Estimated by a model fitted to DFT

Formula & Functional & Remark & Ideal work of separation [J/m2] \\
\hline
Fm-3m La(111)/R32 Ni₃S₂(21-31) junction & ML-estimated r2SCAN+rVV10 & - & 2.94 \\
Os(0001) on GeO2(100) (rutile structure) & ML-estimated r2SCAN+rVV10 & this method failed a lab check: a work of adhesion's change between two substrates & 1.34 \\
Pm-3m TiTc(111)/Fm-3m ScS(100) junction & ML-estimated r2SCAN+rVV10 & - & 2.64 \\
P4₂/mnm RuO₂(100)/P6₃/mmc BaAgP(10-10) junction & ML-estimated r2SCAN+rVV10 & this method failed a lab check: work of separation & 1.43 \\